crystal & symmetry & method & result \\
\hline
KNiPO4 & Pna21 & ML-r2SCAN+U and HSE06 & stiffness coefficient c12 35 GPa \\
monoclinic Sc4SbTeSe2 & P2/m & ML-r2SCAN & absorption cross section per unit volume of a small sphere in water from 400 to 700 nm 17.5 μm²/μm³ \\